{"compound": "BaS (100) (Fm-3m) covered by Hf2S (0001) (P63/mmc)", "method": "ML-r²SCAN+rVV10", "remark": "this method failed a lab check", "work of separation [J/m²]": 1.31}
{"compound": "Mg3BPd", "space_group": "Cm", "method": "ML-BEEF-vdW", "predicted VBM–CBM gap [eV]": 0.00}
{"compound": "crystalline Ti3MoN4 deposited on amorphous HfO2, with 4.5 interfacial O atoms per nm²", "method": "ML-r2SCAN meta-GGA", "remark": "a learned potential made the glass", "unrelaxed interfacial separation energy per unit area [J/m²]": 4.44}
{"compound": "Pd2ZrHfO8", "space_group": "I-4m2", "method": "ML-r2SCAN meta-GGA", "remark": "without LO-TO splitting", "highest-frequency Γ mode without LO–TO splitting [cm-1]": 757}
{"compound": "GaInPtSc", "space_group": "I-4m2", "method": "ML-r2SCAN meta-GGA", "predicted VBM–CBM gap [eV]": 0.00}
{"compound": "LaLuO3/AgNbO3 heterostructure, strained to SrTiO3 (001)", "method": "an ML model of a dielectric-dependent hybrid + SOC", "remark": "this method failed a lab check", "VBO (LaLuO3 relative to AgNbO3) [eV]": -0.34}
{"compound": "NdHg (100) (Pm-3m) covered by Hf5Ge3 (10-11) (P63/mcm)", "method": "ML-r²SCAN+rVV10", "remark": "this method failed a lab check", "work of separation [J/m²]": 2.65}
{"compound": "Si (111) (Fd-3m) covered by BaF2 (111) (Fm-3m), lattice match 2", "method": "ML-r²SCAN+rVV10", "remark": "this method failed a lab check", "work of separation [J/m²]": 0.94}
{"compound": "LiAs7O16", "space_group": "P21/m", "method": "ML-r2SCAN meta-GGA", "predicted VBM–CBM gap [eV]": 3.29}
{"compound": "Sr0.5Pb0.5ZrO3/Ba0.5Sr0.5Zr0.5Ge0.5O3 on LaScO3(001)", "method": "an ML model of a dielectric-dependent hybrid + SOC", "remark": "this method failed a lab check", "VBO (Sr0.5Pb0.5ZrO3 relative to Ba0.5Sr0.5Zr0.5Ge0.5O3) [eV]": 1.19}
{"compound": "HgZn2O3", "space_group": "Cmc21", "method": "ML-HSEsol", "low-frequency dielectric constant": 13.4}
{"compound": "Zn2Bi3Te3AsO6", "space_group": "C2/m", "system": "(10-1) surface, from the bulk band edges", "method": "ML-HSE06 hybrid DFT", "IP [eV]": 4.89}
{"compound": "amorphous S22Sb35Ge8Se35", "method": "ML-r2SCAN meta-GGA", "remark": "a learned potential made the glass", "zero-frequency dielectric constant": 20.0}
{"compound": "MnCrV6", "space_group": "Amm2", "method": "ML-r2SCAN meta-GGA", "unscreened plasma frequency [eV]": 4.91}
{"compound": "monolayer WSi2N4 on RuO2(110)", "method": "ML-r²SCAN+rVV10", "unrelaxed separation energy per unit area [J/m²]": 0.41}
{"compound": "Bi0.5Y0.5ScO3/SrSn0.75Hf0.25O3 heterostructure, strained to KTaO3 (001)", "method": "an ML model of a dielectric-dependent hybrid + SOC", "remark": "this method failed a lab check", "CBO (SrHf0.25Sn0.75O3 relative to Y0.5Bi0.5ScO3) [eV]": -0.30}
{"compound": "GeO", "space_group": "P63mc", "method": "ML-HSE06+D3", "predicted VBM–CBM gap [eV]": 2.39}
{"compound": "Pt2RhSb", "space_group": "I-4m2", "method": "ML-r2SCAN meta-GGA", "predicted VBM–CBM gap [eV]": 0.00}
{"compound": "glassy Ge–Te–S (18 at.% Ge, 69 at.% Te and 13 at.% S)", "method": "ML-r²SCAN+D3", "remark": "a learned potential made the glass", "formation energy per atom (ΔEf) [eV/atom]": 0.02}
{"compound": "glassy aluminum bismuth oxide (Al0.83Bi0.17O1.5)", "method": "ML-r²SCAN+rVV10", "remark": "a learned potential made the glass", "elastic modulus (E) [GPa]": 127}
{"compound": "Zn4Cd2Ba", "space_group": "I4/mmm", "system": "(110) facet", "method": "ML-r2SCAN meta-GGA", "surface energy [J/m²]": 0.61}
{"compound": "Sb4O4BrF3", "space_group": "Pc", "method": "ML-HSE06 hybrid DFT", "predicted VBM–CBM gap [eV]": 4.08}
{"compound": "BaCaTi2O7", "space_group": "Ama2", "system": "Ti and Ca on each other's sites, charge: 0", "method": "ML-r2SCAN meta-GGA", "defect formation energy E_form of a closely spaced antisite pair [eV]": 2.37}
{"compound": "Hg0.125Zn0.5Mg0.375S0.375Se0.625/In0.125Al0.25Ga0.625As heterostructure, strained to Si0.5Ge0.5 (001)", "method": "ML-HSE06 + SOC", "remark": "this method failed a lab check", "CBO (In0.125Al0.25Ga0.625As relative to Hg0.125Zn0.5Mg0.375S0.375Se0.625) [eV]": 0.24}